Estimated by a model fitted to DFT

yttrium trifluoride (YF3) (Pnma), Pd hopping between interstitial positions, orthorhombic, singly positive | ML-HSE | migration barrier 1.28 eV